Estimates for ideal, clean interfaces

We ran surrogate r2SCAN+rVV10 on Fm-3m InTe(100) on P63/mmc MoTe2(0001) (remark: this method failed a lab check: work of separation) and found that its work per unit area to separate the interface into two free surfaces is 0.34 J/m^2.